ML estimates for materials that may not exist (not first-principles results)

SrGd3MnO3F7 (P21/c) was studied in ML-r²SCAN+U shifted to the HSE06 gap, where its absorption threshold for vertical transitions at α = 10 μm⁻¹ equals 6.67 eV.